Predictions of a model fitted to DFT for possibly hypothetical materials (not calculations):

Formula	Symmetry	System	Method	Result
MgCo$_{4}$Si$_{6}$	I$\bar{4}$2m, No. 121	(1 1 2) facet	ML-RPBE	C adsorption energy (RPBE) 2.49 eV
Zn3Te4	R-3m	(0001) surface	ML-DFT-r2SCAN	r²SCAN adsorption energy of Cl 0.34 eV
TiTa$_{3}$C$_{3}$	I4$_{1}$32, No. 214	(1 0 0) facet	an ML model of the study of adsorption in HSE06+D4 (starting from r²SCAN's structures)	ΔE_H* (HSE06+D4) -1.13 eV
NH$_{4}$I$_{3}$	Pnma, No. 62	(1 1 0) facet	an ML model of the study of adsorption in HSE06+D4 (starting from r²SCAN+rVV10's structures)	HSE06-D4 adsorption energy of CO -0.22 eV
Fe$_{3}$RhAl$_{8}$	P2/m, No. 10	(1 0 $\bar{1}$) facet	an ML model of the study of adsorption in HSE06 (starting from r²SCAN's structures)	energy of chlorine adsorption with the Heyd–Scuseria–Ernzerhof (HSE06) functional -1.72 eV
Zr$_{6}$Zn$_{3}$Ga$_{3}$Rh$_{2}$	Cmm2, No. 35	(0 1 0) facet	ML-DFT-r2SCAN	r²SCAN adsorption energy of H -0.88 eV
Mg$_{5}$Ni	Cmmm, No. 65	(1 3 1) facet	ML-RPBE	E$_{ads}$ of OH (RPBE) -1.42 eV
VRuGe	P$\bar{3}$m1, No. 164	(10$\bar{1}$1) facet	ML-DFT-r2SCAN	r²SCAN adsorption energy of H -0.72 eV
Hf$_{2}$Ga$_{2}$N	P3, No. 143	(01$\bar{1}$1) facet	an ML model of the study of adsorption in HSE06 (starting from r²SCAN's structures)	energy of chlorine adsorption with the Heyd–Scuseria–Ernzerhof (HSE06) functional -2.15 eV
Ti$_{12}$Nb$_{4}$Al$_{2}$Co$_{2}$Ni	P$\bar{4}$m2, No. 115	(1 0 0) facet	ML-DFT-r2SCAN	ΔE$_{ads}$(OH) at the r²SCAN level -2.51 eV
ScCa$_{9}$N$_{9}$	P$\bar{1}$, No. 2	($\bar{1}$ 2 1) facet	an ML model of the study of adsorption in HSE06 (starting from r²SCAN+rVV10's structures)	energy of sulfur adsorption with the Heyd–Scuseria–Ernzerhof (HSE06) functional -2.33 eV
Sc5FeSb2	I4/mcm	(100) surface	ML-RPBE	N adsorption energy (RPBE) -2.25 eV
Hf$_{4}$SiN$_{2}$	Cmcm, No. 63	(1 3 0) facet	an ML model of the study of adsorption in HSE06+D4 (starting from r²SCAN's structures)	ΔE_Cl* (HSE06+D4) -3.04 eV
Cu$_{24}$MgAl$_{7}$S$_{32}$	Cmm2, No. 35	(0 0 1) facet	an ML model of the study of adsorption in HSE06 (starting from r²SCAN's structures)	adsorption energy E$_{ads}$ of OH calculated with the HSE06 hybrid functional 0.54 eV
ThV$_{3}$Al$_{2}$	Cmmm, No. 65	(1 1 0) facet	an ML model of the study of adsorption in HSE06 (starting from r²SCAN's structures)	energy of carbon adsorption with the Heyd–Scuseria–Ernzerhof (HSE06) functional 1.23 eV
TaNb$_{2}$Ru$_{3}$	Pmma, No. 51	(0 0 1) facet	ML-BEEF-vdW, on RPBE's structures	E$_{ads}$ of CO (BEEF-vdW) -1.78 eV
Cu$_{3}$Zn	Fm$\bar{3}$m, No. 225	(1 1 0) facet	an ML model of the study of adsorption in HSE06 (starting from r²SCAN's structures)	energy of sulfur adsorption with the Heyd–Scuseria–Ernzerhof (HSE06) functional -1.34 eV
Y$_{2}$Pt$_{9}$Ga$_{3}$	C2/c, No. 15	(0 1 0) facet	ML-RPBE	O adsorption energy (RPBE) 0.30 eV
CaNi$_{2}$GeSb	I4mm, No. 107	(1 0 5) facet	ML-RPBE	S adsorption energy (RPBE) -1.43 eV
Mg2IrSn	P63/mmc	(10-12) surface	an ML model of the study of adsorption in HSE06+D4 (starting from r²SCAN's structures)	ΔE_Cl* (HSE06+D4) -2.09 eV
RbSc$_{3}$O$_{5}$	Pnma, No. 62	(0 1 3) facet	ML-DFT-r2SCAN	r²SCAN adsorption energy of H 0.62 eV
Ag2CuF4	Pbam	(110) surface	an ML model of the study of adsorption in HSE06+D4 (starting from r²SCAN's structures)	HSE06-D4 adsorption energy of OH 1.55 eV
Ni$_{2}$MnO$_{4}$	I4$_{1}$/amd, No. 141	(3 2 1) facet	an ML model of the study of adsorption in HSE06 (starting from r²SCAN's structures)	adsorption energy E$_{ads}$ of OH calculated with the HSE06 hybrid functional 0.29 eV
Mo$_{2}$Fe$_{3}$B$_{2}$	Cmmm, No. 65	(1 7 0) facet	ML-RPBE	E$_{ads}$ of CH$_{3}$ (RPBE) 0.24 eV